At the ML-r2SCAN with HSE06 band edges level, the β-Ga₂O₃(2̄01)/NiSb₂ interface (remark: this method failed a lab check) shows an E_c − E_F at the interface of 0.83 eV. According to ML-r2SCAN, Cu₃MoO₇ (space group C222₁, orthorhombic) has an estimated bandgap of 0.00 eV. At the ML-r2SCAN level, amorphous aluminum silicon titanium oxide (Si/(Al+Si+Ti) = 0.43, Ti/(Al+Si+Ti) = 0.1) (remark: a learned potential made the glass) shows a form. energy of -3.02 eV atom⁻¹. According to ML-r2SCAN+rVV10, cubic CdF₂(111) on an orthorhombic Ca₂Ge(100) substrate (remark: this method failed a lab check) has a work of separation (WoS) of 1.54 J m-2. According to ML-r2SCAN with HSE06 band edges, barium incorporated on the zinc sublattice (Ba_Zn) in MgCdZn₂S₄ (space group I4̄2m, tetragonal) (remark: further charges may be stable) has an E(0/1+) - E_VBM of 0.33 eV. At the ML-r2SCAN level, a (213̄1)-oriented surface of ErLu₂Nb₉ (space group R3̄m, rhombohedral) shows a WF of 3.43 eV. At the ML-r2SCAN level, a pair of Na_Cu and Cu_Na antisite defects in NaLi₂Cu₃F₉ (space group P1̄, triclinic) (charge: 0) shows a defect formation energy E_form of a closely spaced antisite pair of 1.01 eV. At the ML-r2SCAN level, the Si(001)/ZrTe₃ interface, with Ge segregated at the interface shows an areal energy density of the interface of 0.68 J m-2. According to ML-r2SCAN, a (010)-oriented surface of SrLaBeTaO₆ (space group Pc, monoclinic) has an ionization potential (IP) of 6.09 eV. At the ML-r2SCAN+rVV10 with HSE06 band edges level, P-31m Ta2N(0001) on F-43m AlSb(100), fit 4 (remark: this method failed a lab check) shows an E_c − E_F at the interface of 1.17 eV. According to ML-r2SCAN, quasi-harmonic to first order, ScHfCo₄ (space group F4̄3m, cubic) has a r²SCAN orientation-averaged coefficient of linear thermal expansion at 300 K of 11.0 ppm/K. According to ML-r2SCAN+rVV10 with HSE06 band edges, lithium incorporated on the silicon sublattice (Li_Si) in Y₆MgSi₂S₁₄ (space group P3, trigonal) (at the allowed chemical potentials that minimize its formation energy) (remark: further charges may be stable) has a midgap formation energy of 1.32 eV.